Surrogate-model predictions

| Crystal | Symmetry | System | Theory | Result |
|---|---|---|---|---|
| 4H-SiC | P63mc | Si on C's site next to interstitial vanadium (V, which isn't a vacancy) | ML-predicted HSE06 | pairing energy (neutral defects, > 0 is attractive) 0.64 eV |
| monoclinic ZrO2 | P21/c | Ta on Zr's site next to Ta on Zr's site | ML-estimated HSE06 | pairing energy (Ta$_{\mathrm{Zr}}^{0}$ + Ta$_{\mathrm{Zr}}^{0}$ ⇌ (Ta$_{\mathrm{Zr}}$-Ta$_{\mathrm{Zr}}$)$^{0}$, > 0 is attractive) 0.16 eV |
| anatase titanium(IV) oxide | - | germanium–hydrogen complex (Ge$_{\mathrm{Ti}}$–H$_{\mathrm{i}}$) | ML-predicted HSE06 | pairing energy (Fermi level at the host's own trapped hole's level, > 0 is attractive) 0.1 eV |
| zinc blende Si$_{0.5}$Ge$_{0.5}$ | - | arsenic–nickel complex (As$_{\mathrm{Ge}}$–Ni$_{\mathrm{Ge}}$), ordered arrangement of the alloy atoms | ML-HSE06 | pairing energy (Fermi level at the valence band maximum, > 0 is attractive) 0.12 eV |
| sapphire (aluminium oxide) | - | carbon–lithium complex (C$_{\mathrm{O}}$–Li$_{\mathrm{Al}}$) | ML-predicted HSE06 | pairing energy (C$_{\mathrm{O}}^{0}$ + Li$_{\mathrm{Al}}^{2-}$ ⇌ (C$_{\mathrm{O}}$-Li$_{\mathrm{Al}}$)$^{2-}$, > 0 is attractive) 0.1 eV |
| monoclinic hafnium dioxide | - | tantalum–copper complex (Ta$_{\mathrm{Hf}}$–Cu$_{\mathrm{i}}$) | ML-predicted HSE06 | pairing energy (Ta$_{\mathrm{Hf}}^{0}$ + Cu$_{\mathrm{i}}^{-}$ ⇌ (Ta$_{\mathrm{Hf}}$-Cu$_{\mathrm{i}}$)$^{-}$, > 0 is attractive) 0.52 eV |
| wurtzite ZnO | P63mc | Mn on Zn's site next to Sn on Zn's site | surrogate HSE06 | pairing energy (neutral defects, > 0 is attractive) 0.29 eV |
| α-tin(II) oxide | - | boron–vacancy complex (B$_{\mathrm{Sn}}$–v$_{\mathrm{Sn}}$) | ML-HSE06 | pairing energy (B$_{\mathrm{Sn}}^{+}$ + v$_{\mathrm{Sn}}^{2-}$ ⇌ (B$_{\mathrm{Sn}}$-v$_{\mathrm{Sn}}$)$^{-}$, > 0 is attractive) 1.05 eV |
| tetragonal strontium titanium oxide | - | aluminum–carbon complex (Al$_{\mathrm{Ti}}$–C$_{\mathrm{i}}$) | surrogate HSE06 | pairing energy (neutral defects, > 0 is attractive) 2.92 eV |
| wurtzite gallium mononitride | - | chlorine–gallium complex (Cl$_{\mathrm{N}}$–Ga$_{\mathrm{i}}$) | estimated HSE06 | pairing energy (Cl$_{\mathrm{N}}^{0}$ + Ga$_{\mathrm{i}}^{+}$ ⇌ (Cl$_{\mathrm{N}}$-Ga$_{\mathrm{i}}$)$^{+}$, > 0 is attractive) 0.62 eV |
| zinc blende gallium monophosphide | F$\bar{4}$3m, cubic | sulfur–vacancy complex (S$_{\mathrm{P}}$–v$_{\mathrm{P}}$) | ML-HSE06 | pairing energy (S$_{\mathrm{P}}^{+}$ + v$_{\mathrm{P}}^{-}$ ⇌ (S$_{\mathrm{P}}$-v$_{\mathrm{P}}$)$^{0}$, > 0 is attractive) 0.59 eV |
| zinc blende ZnSe | - | lithium–silicon complex (Li$_{\mathrm{Zn}}$–Si$_{\mathrm{Zn}}$) | ML-HSE06 | pairing energy (Fermi level at the conduction band minimum, > 0 is attractive) 0.2 eV |
| bixbyite indium sesquioxide | Ia$\bar{3}$, cubic | arsenic–copper complex (As$_{\mathrm{O}}$–Cu$_{\mathrm{In}}$) | surrogate HSE06 | pairing energy (As$_{\mathrm{O}}^{3+}$ + Cu$_{\mathrm{In}}^{0}$ ⇌ (As$_{\mathrm{O}}$-Cu$_{\mathrm{In}}$)$^{3+}$, > 0 is attractive) 4.16 eV |
| ZB indium monophosphide | - | pair made of a tantalum atom occupying an indium lattice site and vanadium at an interstitial site | estimated HSE06 | pairing energy (Ta$_{\mathrm{In}}^{0}$ + vanadium$_{\mathrm{i}}^{0}$ ⇌ (Ta$_{\mathrm{In}}$-vanadium$_{\mathrm{i}}$)$^{0}$, > 0 is attractive) 0.8 eV |
| monoclinic ordered Hf$_{0.5}$Zr$_{0.5}$O$_{2}$ | Pc, monoclinic | calcium–gallium complex (Ca$_{\mathrm{Hf}}$–Ga$_{\mathrm{Hf}}$), ordered arrangement of the alloy atoms | ML-predicted HSE06 | pairing energy (Fermi level at the conduction band minimum, > 0 is attractive) -0.68 eV |
| wurtzite aluminium nitride | - | cadmium–molybdenum complex (Cd$_{\mathrm{Al}}$–Mo$_{\mathrm{Al}}$) | surrogate HSE06 | pairing energy (Cd$_{\mathrm{Al}}^{-}$ + Mo$_{\mathrm{Al}}^{-}$ ⇌ (Cd$_{\mathrm{Al}}$-Mo$_{\mathrm{Al}}$)$^{2-}$, > 0 is attractive) -0.33 eV |
| zircon-type hafnium(IV) silicate | - | lanthanum–vacancy complex (La$_{\mathrm{Hf}}$–v$_{\mathrm{Si}}$) | estimated HSE06 | pairing energy (La$_{\mathrm{Hf}}^{-}$ + v$_{\mathrm{Si}}^{-}$ ⇌ (La$_{\mathrm{Hf}}$-v$_{\mathrm{Si}}$)$^{2-}$, > 0 is attractive) 0.49 eV |
| diamond cubic Si | Fd-3m | Sb on Si's site next to Ti on Si's site | ML-estimated HSE06 | pairing energy (Sb$_{\mathrm{Si}}^{+}$ + Ti$_{\mathrm{Si}}^{0}$ ⇌ (Sb$_{\mathrm{Si}}$-Ti$_{\mathrm{Si}}$)$^{+}$, > 0 is attractive) 0.18 eV |
| rutile germanium oxide | P4$_{2}$/mnm, tetragonal | gallium–zinc complex (Ga$_{\mathrm{Ge}}$–Zn$_{\mathrm{Ge}}$) | ML-estimated HSE06 | pairing energy (Ga$_{\mathrm{Ge}}^{0}$ + Zn$_{\mathrm{Ge}}^{+}$ ⇌ (Ga$_{\mathrm{Ge}}$-Zn$_{\mathrm{Ge}}$)$^{+}$, > 0 is attractive) 0.56 eV |
| 2H-tungsten(IV) sulfide | - | pair made of a hafnium atom occupying a tungsten lattice site and vanadium at an interstitial site | surrogate HSE06 | pairing energy (neutral defects, > 0 is attractive) 3.3 eV |
| 2H-molybdenum(IV) sulfide | - | calcium–copper complex (Ca$_{\mathrm{Mo}}$–Cu$_{\mathrm{Mo}}$) | surrogate HSE06 | pairing energy (Ca$_{\mathrm{Mo}}^{-}$ + Cu$_{\mathrm{Mo}}^{-}$ ⇌ (Ca$_{\mathrm{Mo}}$-Cu$_{\mathrm{Mo}}$)$^{2-}$, > 0 is attractive) 0.89 eV |
| rhombohedral perovskite lanthanum aluminum oxide | - | hafnium–lithium complex (Hf$_{\mathrm{La}}$–Li$_{\mathrm{i}}$) | ML-predicted HSE06 | pairing energy (Fermi level in the middle of the gap, > 0 is attractive) 0.16 eV |
| diamond-cubic Ge | Fd-3m | P on Ge's site next to Pd on Ge's site | ML-estimated HSE06 | pairing energy (Fermi level at the valence band maximum, > 0 is attractive) 0.36 eV |
| rutile tin(IV) oxide | - | hafnium–titanium complex (Hf$_{\mathrm{Sn}}$–Ti$_{\mathrm{Sn}}$) | ML-HSE06 | pairing energy (Hf$_{\mathrm{Sn}}^{0}$ + Ti$_{\mathrm{Sn}}^{0}$ ⇌ (Hf$_{\mathrm{Sn}}$-Ti$_{\mathrm{Sn}}$)$^{0}$, > 0 is attractive) 0.14 eV |